Estimated by a model fitted to DFT

| formula | method | remark | work of separation W_sep [J/m²] |
|---|---|---|---|
| RuGa2(010) on a KNO3(11-20) substrate | ML-r2SCAN+rVV10 | - | 0.5 |
| Nb4O5(100) on an AgAlTe2(101) substrate | ML-r2SCAN+rVV10 | this method failed a lab check: work of separation | 1.7 |
| Im-3m Nb(110) on Fd-3m HfMo2(100) | ML-r2SCAN+rVV10 | - | 4.4 |
| I-42d AgInSe2(110) on R-3m KTbS2(10-14) | ML-r2SCAN+rVV10 | - | 0.5 |
| WB(112) on an AlO2H(100) substrate | ML-r2SCAN+rVV10 | this method failed a lab check: work of separation | 0.6 |
| TiN(100) on a PrOI(001) substrate | ML-r2SCAN+rVV10 | this method failed a lab check: work of separation | 0.4 |
| V3Si(110) on an InSb(110) substrate | ML-r2SCAN+rVV10 | this method failed a lab check: work of separation | 2.9 |
| TiRe(111) on a Bi2Te3(0001) substrate | ML-r2SCAN+rVV10 | this method failed a lab check: work of separation | 2.6 |